Machine-learning estimates, not calculations

A pair made of Si-site Sc and Si-site Re in alpha-quartz SiO2 (No. 154) was studied in ML-predicted HSE (remark: shallow levels aren't counted), where its (-/2-) double acceptor level above the valence band equals 7.1 eV.
Within surrogate HSE, a pair made of In-site Ti and In-site Cd in InP (remark: shallow levels aren't counted) is found to have a (0/-) acceptor level below the conduction band of 0.02 eV.
Within surrogate HSE, N on S's site next to interstitial C in 2H-MoS2 (P63/mmc) (remark: shallow levels aren't counted) is found to have a (+/-) transition level above the valence band of 1.36 eV.
Pd migration by the interstitial mechanism in HfO2 (P21/c) (monoclinic, charge +2) was studied in ML-r²SCAN, where its migration barrier equals 3.66 eV.
Within ML-predicted HSE, a vacancy of B next to interstitial As in cubic BAs (F-43m) is found to have an E_b (positive = bound) for (V_B-As_i)^{-} formed from V_B^{-} + As_i^{0} of 2.77 eV.
Within ML-HSE, F on O's site next to Nb on Be's site in wurtzite BeO (P63mc) is found to have an E_b (positive = bound) for (F_O-Nb_Be)^{2+} formed from F_O^{+} + Nb_Be^{+} of -0.37 eV.
A pair made of O-site Te and Ga-site Mo in beta-Ga2O3 was studied in ML-predicted HSE, where its E_b (positive = bound) for neutral defects equals 0.3 eV.
Within ML-estimated HSE, a pair made of an O interstitial and a Cu interstitial in Si is found to have an E_b (positive = bound) for (Cu_i-O_i)^{+} formed from Cu_i^{+} + O_i^{0} of 0.28 eV.
Within surrogate r²SCAN, Re migration by the vacancy mechanism in SiC (P63mc) (4H, on C's site, paired with a vacancy of C, charge +2) is found to have a migration barrier of 4.48 eV.
Zr on Al's site next to interstitial Li in α-Al2O3 (R-3c) was studied in surrogate HSE, where its E_b (positive = bound) for (Zr_Al-Li_i)^{0} formed from Zr_Al^{-} + Li_i^{+} equals 1.29 eV.
Within surrogate HSE, a pair made of O-site Se and Zn-site Be in ZnGaInO4 (No. 10) (modeled as an ordered alloy) (remark: shallow levels aren't counted) is found to have a (4+/2+) transition level above the valence band of 0.45 eV.
A pair made of a Ge self-interstitial and Ge-site Be in hexagonal GeO2 was studied in surrogate HSE, where its E_b (positive = bound) for (Be_Ge-Ge_i)^{0} formed from Be_Ge^{2-} + Ge_i^{2+} equals 4.5 eV.